Output of a DFT surrogate for possibly hypothetical materials (not simulated directly)

formula  symmetry  functional  formation energy [eV per atom]
tetragonal Cd3Al3Hf3Pr2Sb7  P-421m, No. 113  ML-r2SCAN+rVV10  -0.53
Nb14Co2Ge7Bi  P4/mmm  ML-r²SCAN  -0.38
orthorhombic Ga3PdNb12  Pmmm, No. 47  ML-r²SCAN  -0.24
trigonal Ga4CaNaP4  P-3m1, No. 164  ML-r²SCAN  -0.65
triclinic C2ZnS2O14Os2  P-1, No. 2  ML-r²SCAN  -1.19
trigonal Hg2Mn4Ba3As4  P-3m1, No. 164  ML-rev-vdW-DF2  -0.49
orthorhombic MoVBa2O6  Cmme, No. 67  ML-r2SCAN+U  -2.78
orthorhombic Au10Ir2Sr  Fmmm, No. 69  ML-r²SCAN  -0.10